Estimates for ideal, clean interfaces

surrogate r²SCAN+rVV10 run on Ccce AuSn4(010) grown on I-4 boron phosphate (100) (remark: this method failed a lab check: work of separation) finished: work of separation = 0.31 J/m²
surrogate r²SCAN+rVV10 run on R-3m LaCuO2(01-12) on I-42d CuGaS2(110) finished: work of separation = 0.61 J/m²
surrogate r²SCAN+rVV10 run on Pm-3m ThRh3(100) grown on P4/nmm praseodymium oxychloride (001) (remark: this method failed a lab check: work of separation) finished: work of separation = 1.08 J/m²
surrogate r²SCAN+rVV10 run on Fm-3m Pt(111) on P63/mmc SrIn2P2(0001) (remark: this method failed a lab check: work of separation) finished: work of separation = 2.94 J/m²
surrogate r²SCAN+rVV10 run on P4/mmm NbIr(110) on Cmcm ZrSi(001) finished: work of separation = 3.81 J/m²
surrogate r²SCAN+rVV10 run on P4/mmm titanium aluminide (101) grown on Pm-3n trimolybdenum silicide (100) finished: work of separation = 4.08 J/m²
surrogate r²SCAN+rVV10 run on Pmmn copper monotelluride (001) grown on Pm-3m TiIr3(111) finished: work of separation = 1.71 J/m²
surrogate r²SCAN+rVV10 run on palladium(001) deposited on lanthanum phosphate (001) (remark: this method failed a lab check: a work of adhesion's change between two substrates) finished: work of separation = 0.94 J/m²
surrogate r²SCAN+rVV10 run on P6_3/mmc vanadium aluminum carbide (0001) grown on Fm-3m calcium(111) finished: work of separation = 2.35 J/m²
surrogate r²SCAN+rVV10 run on Im-3m vanadium(100) grown on Fm-3m sodium chloride (100) (remark: this method failed a lab check: work of separation) finished: work of separation = 0.33 J/m²
surrogate r²SCAN+rVV10 run on Fd-3m Pd13Te3(111) on P-3m1 CaCd2As2(0001) (remark: this method failed a lab check: work of separation) finished: work of separation = 2.13 J/m²
surrogate r²SCAN+rVV10 run on R-3m Bi3Se4(0001) on R3m NiS(11-20) finished: work of separation = 0.5 J/m²
surrogate r²SCAN+rVV10 run on lithium(110) deposited on tungsten disilicide (101) (remark: this method has passed no lab check, and failed one on pairs that react) finished: work of separation = 2.28 J/m²
surrogate r²SCAN+rVV10 run on P6_222 niobium digermanide (10-11) grown on P6/mmm YGa2(11-20) finished: work of separation = 2.36 J/m²
surrogate r²SCAN+rVV10 run on P-3m1 Mg3Sb2(0001) on R-3 BiI3(0001) finished: work of separation = 0.47 J/m²
surrogate r²SCAN+rVV10 run on I4/m Nb5Se4(110) grown on P-3m1 calcium magnesium nitride (10-11) (remark: this method failed a lab check: work of separation) finished: work of separation = 1.32 J/m²
surrogate r²SCAN+rVV10 run on P3121 IrGe4(0001) on P63/mmc Pt2B(0001) finished: work of separation = 2.98 J/m²
surrogate r²SCAN+rVV10 run on P4/mmm NbIr(100) on I-42d CuAlSe2(110) (remark: this method failed a lab check: work of separation) finished: work of separation = 2.56 J/m²
surrogate r²SCAN+rVV10 run on Fm-3m copper(111) grown on Fm-3m potassium iodide (100) (remark: this method failed a lab check: work of separation) finished: work of separation = 0.43 J/m²
surrogate r²SCAN+rVV10 run on I-42d CuGaS2(101) on R-3c LaAlO3(10-14) finished: work of separation = 1.02 J/m²
surrogate r²SCAN+rVV10 run on P6_3mc indium nitride (10-10) grown on Pbca palladium disulfide (001) finished: work of separation = 0.74 J/m²
surrogate r²SCAN+rVV10 run on scandium(0001) deposited on molybdenum disilicide (110) (remark: this method has passed no lab check, and failed one on pairs that react) finished: work of separation = 3.49 J/m²
surrogate r²SCAN+rVV10 run on Fm-3m ytterbium(111) grown on P4/mbm Hf3Ge2(110) finished: work of separation = 2.71 J/m²
surrogate r²SCAN+rVV10 run on P6_3/mmc molybdenum diselenide (0001) grown on R-3m AgScO2(0001) finished: work of separation = 0.96 J/m²